compound & space group & system & functional & remark & result \\
\hline
NiZn$_{3}$Hg$_{12}$Te$_{16}$ & Fmm2, no. 42 & - & ML-r²SCAN+rVV10 & - & estimated band gap E$_{g}$ 0.0 eV \\
CuY$_{3}$O$_{2}$Te$_{3}$ & P$\bar{3}$m1, no. 164 & - & ML-r2SCAN & - & effective mass of electrons 1.0 mₑ \\
InBi on GaP(110) & - & - & ML-r²SCAN with HSE06 band edges & this method failed a lab check & Φ$_{Bn}$ 1.4 eV \\
Pd$_{2}$BaF$_{6}$ & I4/mmm, no. 139 & - & ML-r2SCAN & - & K$_{0}$ 75 GPa \\
TmAgTe2 & P3m1 & Ag and Te on each other's sites, charge: 0 & ML-r2SCAN & - & energy required to interchange two atoms on nearby lattice sites 3.2 eV \\
Ba2Sr4Ti3C9 & P21/c & (11-1) surface & ML-r2SCAN & - & surface energy per unit area 0.7 J m-2 \\
FeVMg$_{5}$BaN$_{6}$ & P$\bar{1}$, no. 2 & Fe monovacancy & ML-DD-RSH-CAM & further charges may be stable & E(+1/0) - E$_{VBM}$ 1.1 eV \\
SrHfP$_{2}$O$_{8}$ & C2/c, no. 15 & (100) face & ML-r2SCAN & - & surface energy per unit area 0.8 J m-2 \\